Learned estimates of DFT results for real and hypothetical materials (not simulated directly)

| Crystal | Method | ΦBn [eV] |
|---|---|---|
| CuZn(110)/spinel-structured MgGa2O4(001) interface | ML-r2SCAN+rVV10 with HSE06 band edges | 1.69 |
| Cu(001) on ZrO2(101) (tetragonal zirconia structure) | ML-r2SCAN+rVV10 with HSE06 band edges | 1.56 |